We used a machine-learned model to estimate what the named method would give for every value below; these are not calculations or measurements. Some random noise has been added.

This section concerns one As atom in place of a host Si atom at an interface site in the Au/Si(111) stack (remark: an idealized interface), whose interface segregation energy (referenced to the dopant inside the semiconductor, negative if the best interface site attracts it) in surrogate r2SCAN is -0.9 eV.
In the case of interstitial Al at the interface between RhO2 (relaxed from COD 1538934) and Si(110) (remark: an idealized interface), the segregation energy (energy change on moving the dopant from inside the semiconductor to its most stable interface site) from surrogate r2SCAN is -5.80 eV.
The surrogate HSE06 value of the pair binding energy (energy of the isolated neutral defects minus that of the neutral pair) for the nearest-neighbour configuration of one As atom in place of a host Ti atom and one Hf atom in an interstitial position in TiO2 (I41/amd) is 1.6 eV.
Surrogate HSE06 | the vanadium interstitial paired with one Se atom in place of a host O atom at nearest-neighbour distance in quartz-type GeO2 (remark: all defects neutral) | defect-defect binding energy | -0.20 eV
The entry for interstitial vanadium paired with F at a site normally held by Si at nearest-neighbour distance in Si (remark: all defects neutral) records the surrogate HSE06 pairwise binding energy as about 2.74 eV.
Result for CrB-type VB(101) coated with NiAl(110), with P at an areal density of 13.3 nm^-2 at the boundary (remark: not checked against measurements), surrogate r2SCAN level, relaxed adhesion energy (work per area to split the interface, minimized over which surface keeps the impurity): 0.8 J/m².
We consider the 1NN complex of a single C atom replacing Zr with interstitial F in monoclinic ZrO2, for which the surrogate HSE06 neutral-pair binding energy (positive when the pair is more stable than its separate neutral parts) is 0.98 eV.
The short answer is that the surrogate HSE06 binding energy (separated minus paired, all defects neutral) for SiGe containing Ni occupying one Ge site and one Nb atom in place of a host Si atom as nearest neighbours is about 1.6 eV.
If surrogate HSE06 is used for In0.5Ga0.5As, with In and Ga in alternate (001) planes (the real alloy is mostly random) with Ru on the Ga sublattice sitting right next to an extra B atom between lattice sites, the resulting pairing energy (isolated neutral defects minus neutral pair, positive if bound) is 1.88 eV.
In this work, the interstitial trapping energy for a cluster of two As substituted next to a vacancy in germanium after capturing interstitial Li (remark: all defects neutral) at the surrogate HSE06 level is 1.9 eV.
Note that the surrogate HSE06 stepwise interstitial binding energy for a cluster of three Se substituted next to a vacancy in silicon with the vanadium interstitial attached (remark: all defects neutral) is 1.22 eV.
Checked the surrogate HSE06 neutral-pair binding energy (positive when the pair is more stable than its separate neutral parts) for Mn on the W sublattice in the first coordination shell of H occupying one S site in monolayer WS2 and got 1.76 eV.
Note that the surrogate HSE06 defect-pair binding energy for the nearest-neighbour configuration of La on the Si sublattice and an extra Pt atom between lattice sites in SiGe, ordered as zinc blende (the real alloy is random) (remark: all defects neutral) is 2.26 eV.
The surrogate HSE06 functional places the binding energy for a defect pair in Ge with substitutional Te next to the F_i defect (remark: all defects neutral) at about 1.58 eV.
For the amorphous Ta0.8B0.2O2.3/Si3Ge(001) interface with the Fe_i defect (remark: an idealized interface; a learned potential made the glass), surrogate r2SCAN gives the segregation energy (best interface site versus semiconductor bulk, negative values favour pile-up) as 0.03 eV.
The binding energy (energy released when two neutral defects form a neutral pair) for Si with the Be_Si substitutional defect sitting right next to the Zr_i defect, according to surrogate HSE06, is 2.1 eV.
Result for a single Be atom replacing Si in the interfacial region of CuTe (relaxed from COD 1526237)/Si(110) (remark: an idealized interface), surrogate r2SCAN level, best-site segregation energy: -1.84 eV.
